Estimates for ideal, clean interfaces

formula & theory & remark & interfacial work of separation [J/m^2] \\
\hline
V$_3$B$_4$(112)/ThP(100) & ML-predicted r2SCAN+rVV10 & - & 2.2 \\
TaIr$_3$(100)/ZrN(100) & ML-predicted r2SCAN+rVV10 & - & 3.6 \\
HoS(100)/cubic CdS(100) & ML-predicted r2SCAN+rVV10 & this method failed a lab check: work of separation & 1 \\
KBrO$_3$(11-20)/Au$_2$O$_3$(010) & ML-predicted r2SCAN+rVV10 & - & 1.2 \\
P42/n Zr3Si(100) on Fm-3m Ca(100) & ML-predicted r2SCAN+rVV10 & - & 1.8 \\
Ta$_2$Se$_3$(10-1)/AlB2-type YSi$_2$(11-20) & ML-predicted r2SCAN+rVV10 & - & 0.5 \\
ScB$_2$(11-20)/TaP(103) & ML-predicted r2SCAN+rVV10 & - & 2.8 \\
HgIn(01-12)/PbTi$_3$O$_7$(001) & ML-predicted r2SCAN+rVV10 & this method failed a lab check: work of separation & 0.7 \\
Ni$_3$N(0001)/orthorhombic BaTiO$_3$(010) & ML-predicted r2SCAN+rVV10 & this method failed a lab check: work of separation & 1.4 \\
Nb$_3$Si(100)/LaZn(100) & ML-predicted r2SCAN+rVV10 & - & 3.2 \\
P21212 Pd7Se4(010) on R-3m KNdTe2(10-11) & ML-predicted r2SCAN+rVV10 & this method failed a lab check: work of separation & 1.1 \\
InSb(110)/BeTe(110) & ML-predicted r2SCAN+rVV10 & - & 0.3 \\
Mo$_2$N(101)/TiRu(110) & ML-predicted r2SCAN+rVV10 & - & 4.7 \\
P6/mmm TiB2(10-11) on Imma BaAg2(121) & ML-predicted r2SCAN+rVV10 & - & 1.8 \\
P21/c Pd7Se2(001) on C2/m As2Te3(001) & ML-predicted r2SCAN+rVV10 & this method failed a lab check: work of separation & 1.5 \\
Fm-3m NiSi2(111) on R-3m Sb2Te3(0001) & ML-predicted r2SCAN+rVV10 & this method failed a lab check: work of separation & 0.5 \\